Calculated results with some random noise added

formula & case & theory & remark & complex binding energy (positive means attraction) for In_Hf^{+1} + Mg_Hf^{+1} -> (In_Hf-Mg_Hf)^{+2} [eV] \\
\hline
baddeleyite-type HfO2 & indium–magnesium complex (In_Hf–Mg_Hf) & approximate HSE06 hybrid DFT & the host may rearrange around In_Hf–Mg_Hf(+2); the host may rearrange around In_Hf(+1); the host may rearrange around Mg_Hf(+1) & 0.51 \\